Please note that all values here are machine-learned estimates of the indicated method's results, not actual calculations or measurements. Some random noise has been added.

For the binding energy (positive if they attract) (between neutral defects) of a complex of Si-site Bi and N-site S in β-trisilicon tetranitride (P63/m), ML-estimated DFT-HSE06 yields 3.5 eV.
Within ML-estimated DFT-HSE06, the E_bind (neutral defects, positive means attraction) for a vacancy of C next to Cu on Si's site in 4H-SiC (P63mc) comes to 4.6 eV.
With ML-estimated DFT-HSE06, the binding energy of the complex (neutral defects, isolated defects minus complex) for Mg on the Zn site next to Nb on the Zn site (Mg(Zn)–Nb(Zn)) in cubic ZnTe (zinc telluride) (No. 216) is 0.8 eV.
The ML-estimated DFT-HSE06 binding energy (positive if they attract) (between neutral defects) for a complex of a Cu interstitial and a missing O atom in α-quartz germania is 2.3 eV.
The value we adopt for the ML-estimated DFT-HSE06 pairing energy for neutral pair from neutral constituents (positive if bound) of V_Te–C_i in Te1 Zn1 is 4.3 eV.
The ML-estimated DFT-HSE06 data give the E_b for neutral pair from neutral constituents (energy released on pairing) for a Be atom occupying an Al lattice site complexed with interstitial Ti in rhombohedral perovskite lanthanum aluminum oxide as about 6.4 eV.
Result for Nb on Sn's site next to interstitial Hf in alpha-SnO (P4/nmm), ML-estimated DFT-HSE06 level, binding energy (positive if they attract) (between neutral defects): about 0.0 eV.
The ML-estimated DFT-HSE06 complex binding energy (neutral defects, isolated defects minus complex) for a defect pair of indium-site lithium and an indium vacancy ($\mathrm{Li_{In}}$–$\mathrm{V_{In}}$) in CuAu-I ordered In$_{0.5}$Ga$_{0.5}$As (P$\bar{4}$m2, chemically ordered alloy) is 0.6 eV.
For ruthenium at an interstitial site next to nickel at an interstitial site in cassiterite (SnO2), the binding energy (positive if they attract) (between neutral defects) at the ML-estimated DFT-HSE06 level of theory is 0.0 eV.
As for Si at the O position complexed with the vanadium interstitial in monoclinic gallia, the binding energy (positive if they attract) (between neutral defects) with ML-estimated DFT-HSE06 comes out at 1.4 eV.
